Rough figures, taken from calculations and perturbed at random

Task: estimate the approximate HSE06 hybrid DFT result for a defect pair of Al-site Ge and H at an interstitial site (Ge_Al–H_i) in w-aluminum nitride.
Answer: pair binding energy (positive = bound) for (Ge_Al–H_i)[0] from Ge_Al[1+] + H_i[1-] 0.89 eV

Q: What does approximate HSE06 hybrid DFT give for a defect pair of Al-site Ge and an O monovacancy (GeAl–VO) in corundum (alumina) (remark: Ge_Al–v_O can rearrange into a lower defect)?
A: The ε(3+/1+) − E_v is 2.61 eV.

Task: estimate the approximate HSE06 hybrid DFT result for interstitial Au (Au_i) diffusion in monoclinic hafnium oxide (q = -1) (remark: The r2SCAN search in 96 sites also met a path whose top is at only about 1.6 eV).
Answer: migration energy for two-dimensional diffusion in the (1 0 0) plane 2.06 eV

Task: estimate the approximate HSE06 hybrid DFT result for a defect pair of Si-site Sc and Si-site vanadium in 4H-silicon carbide.
Answer: acceptor ionization energy (0/1-) 1.99 eV

Q: What does approximate HSE06 hybrid DFT give for Al on Si's site next to Ga on Si's site in alpha-quartz SiO2 in P3221 (remark: the host may rearrange around Al_Si–Ga_Si(+1))?
A: The ε(1+/0) − E_v is 0.73 eV.

Q: What does approximate HSE06 hybrid DFT give for a defect pair of Zr-site Al and O-site C (AlZr–CO) in ordered Hf0.5Zr0.5O2 in Pc (alloy with ordered site occupancy) (remark: the host may rearrange around Al_Zr–C_O(+5); Al_Zr–C_O(+5) may not be converged; the host may rearrange around C_O(+6); C_O(+6) may not be converged)?
A: The pair binding energy (positive = bound) for (Al_Zr–C_O)[5+] from Al_Zr[1-] + C_O[6+] is 2.19 eV.

Q: What does approximate HSE06 hybrid DFT give for Cd on Ga's site next to a vacancy of Ga in wurtzite GaN in P63mc (remark: Cd_Ga–v_Ga(-4) may not be converged; Cd_Ga–v_Ga can rearrange into a lower defect)?
A: The E_c − ε(3-/4-) is -0.23 eV.